Estimated by a model fitted to DFT

Crystal & Space group & Case & Functional & Result \\
\hline
diamond-cubic Ge & - & nearest-neighbor pair of an extra, interstitial Cl atom and an extra, interstitial Cl atom & ML-HSE06 & binding energy of the complex formed via Cl_i(0) + Cl_i(0) → Cl_i–Cl_i(0) 1.04 eV \\
crystalline InGaZnO4, with Ga and Zn ordered in rows & - & 1NN complex of substitutional Si on the In site with Hf on the In sublattice & surrogate HSE06 & neutral binding energy -0.04 eV \\
monoclinic ZrO2 & P21/c & Ca at a Zr site next to a Li atom at an interstitial site & surrogate HSE06 & complex binding energy with E_F at mid-gap 0.68 eV \\
4H-SiC & - & nearest-neighbour configuration of Cl substituting for C and one N atom in an interstitial position & ML-estimated HSE06 & binding energy (positive if they attract) (between neutral defects) 2.24 eV \\
zinc-blende InP & - & Mg substituting for In adjacent to an extra C atom between lattice sites & surrogate HSE06 & stabilization energy of the pair in Mg_In(-1) + C_i(0) → Mg_In–C_i(-1) 0.46 eV \\
ferroelectric orthorhombic HfO2 & - & complex of the Ni_Hf substitutional defect and one Ni atom in an interstitial position at nearest-neighbour separation & ML-HSE06 & binding energy when E_F lies at mid-gap 1.29 eV \\
wurtzite BeO & P63mc & Ga on Be's site next to Mg on Be's site & ML-predicted HSE06 & binding energy for Ga_Be(-3) + Mg_Be(0) → Ga_Be–Mg_Be(-3) 0.54 eV \\
zircon, ZrSiO4 & - & C replacing an O atom paired with substitutional Ca on the Zr sublattice & ML-estimated HSE06 & association energy for C_O(0) + Ca_Zr(-2) → C_O–Ca_Zr(-2) 0.11 eV \\
rutile SnO2 & P42/mnm & one Si atom in place of a host Sn atom immediately neighbouring one Co atom in an interstitial position & ML-estimated HSE06 & binding energy (positive if they attract) (between neutral defects) 0.54 eV \\
α-Al2O3 & - & first-neighbour pair formed by Mn substituting for Al and one Hf atom in place of a host Al atom & ML-HSE06 & charge-neutral pair binding energy 4.21 eV \\
zinc-blende GaAs & - & Lu on the Ga site paired with Sr on the Ga site & ML-HSE06 & neutral binding energy 0.05 eV \\
α-CaF2 & - & B_Ca-V_F complex & ML-HSE06 & neutral complex dissociation energy 1.74 eV \\
silicon & - & interstitial Li atom paired with N on the Si sublattice at nearest-neighbour distance & ML-predicted HSE06 & defect-pair binding energy for N_Si(0) + Li_i(+1) → N_Si–Li_i(+1) 0.31 eV \\
quartz (SiO2) & P3221 & nearest-neighbor pair of beryllium replacing a silicon atom and aluminum in place of one silicon atom & ML-estimated HSE06 & pair binding energy (Al_Si(-1) + Be_Si(0) → Al_Si–Be_Si(-1)) 0.84 eV \\
wurtzite GaN & - & Zn at a Ga site beside Ge on the Ga site & ML-HSE06 & binding energy of the pair in charge state 0 0.52 eV \\
cubic BAs & F-43m & first-neighbour pair formed by one F atom in place of a host As atom and one O atom in place of a host As atom & ML-estimated HSE06 & binding energy in the neutral charge state 1.13 eV \\